All values below are estimates from a machine-learned model of what the named method would give, not calculations or measurements. Some random noise has been added.

Estimated incremental binding energy (separate cluster and interstitial minus the combined complex, all neutral) for the Cu interstitial trapped by a dopant-vacancy complex of composition Bi4V in Ge (Fd-3m) (ML-HSE06): 1.09 eV.
The predicted pair dissociation energy (energy needed to split the neutral pair into isolated neutral defects) for Se at a site normally held by O immediately neighbouring an extra Co atom between lattice sites in monoclinic HfO2, using ML-HSE06, is 0.2 eV.
The entry for the Fe interstitial immediately neighbouring Cl occupying one O site in Sc2O3 (Ia-3) (remark: all defects neutral) records the ML-HSE06 pair binding energy as -0.9 eV.
According to ML-r2SCAN, the relaxed interfacial work of separation for the Rh(111)-on-La2SiO5(100) (X1 oxyorthosilicate structure) interface carrying 9.5 atoms/nm² of Cl (remark: not checked against measurements) equals 0.5 J/m2.
Evaluating the pair dissociation energy (energy needed to split the neutral pair into isolated neutral defects) for an extra Mn atom between lattice sites and the Ru-on-Ti substitution on neighbouring sites in anatase TiO2 with ML-HSE06 gives 3.4 eV.
We consider the nearest-neighbour pair of C on the O sublattice and Zn at a site normally held by Ti in anatase TiO2, for which the ML-HSE06 binding energy (cost of moving the two defects far apart, all species neutral) is 2.5 eV.
We report the ML-r2SCAN relaxed film-substrate work of separation for CuZn(110) on N-ended tungsten carbide-type TaN(0001) with Cl at 9.4 atoms per nm² between them (remark: not checked against measurements) as 0.3 J/m2.
The ML-HSE06 data give the neutral-pair binding energy for a single Cu interstitial and the Cu interstitial side by side in orthorhombic Si2N2O as 0.7 eV.
The ML-r2SCAN+rVV10 functional places the work of separation after relaxation for TiN(001) on ZrO2(210) (polar orthorhombic hafnia structure) with Cl at a coverage of 1/2 ML trapped beneath the film (remark: this method failed a lab check: a work of adhesion's change between two substrates) at 0.81 J/m².
ML-HSE06 | the complex formed when the Ni_i defect joins the vacancy-centred Mg4V cluster in germanium | interstitial binding energy (relative to the existing neutral cluster and a distant neutral interstitial, positive if bound) | about 1.7 eV
Density functional theory with ML-r2SCAN puts the relaxed separation energy per unit area for baddeleyite-type HfO2(111) coated with Au(001), with S at a dose of 1.2e15 cm^-2 at the boundary (remark: not checked against measurements) at 0.34 J/m².
For a system consisting of one F atom in an interstitial position paired with an extra Nb atom between lattice sites at nearest-neighbour distance in SiGe, ordered as zinc blende (the real alloy is random), the ML-HSE06 binding energy (drop in energy from two distant neutral defects to one neutral pair) is 1.4 eV.
The ML-HSE06 prediction for the sequential binding energy (energy with which the preformed neutral cluster holds one further neutral interstitial) of the dopant-decorated vacancy As2V in germanium after capturing interstitial Cr is 2.5 eV.
